ML estimates for possibly hypothetical materials

When monoclinic Ba2MgSi2O7 is calculated with ML-r²SCAN, the predicted V(∂E_g^dir/∂V) is -5.41 eV.

We ran ML-r²SCAN on Sr2Si (Pnma) and found that its predicted V(∂E_g^dir/∂V) is 1.36 eV.

We ran ML-r²SCAN+rVV10 on Ba3CaZr4O12 (I4mm) and found that its predicted V(∂E_g^dir/∂V) is -1.17 eV.

We ran ML-r²SCAN on SrRhAsO6 (R-3) and found that its predicted V(∂E_g^dir/∂V) is 0.09 eV.